Formula; Method; Remark; Result
CdSe0.1875S0.8125/Zn0.75Hg0.25Se heterostructure (substrate: GaAs(001)); ML-HSE06 + SOC; this method failed a lab check; conduction band lineup (Hg0.25Zn0.75Se measured from CdS0.8125Se0.1875) 0.2 eV
Al0.25In0.75As/In0.5Al0.4375Ga0.0625As heterostructure (substrate: Al0.875Ga0.125Sb(110)); ML-HSE06 + SOC; this method failed a lab check; conduction band lineup (In0.5Al0.4375Ga0.0625As measured from In0.75Al0.25As) 0.1 eV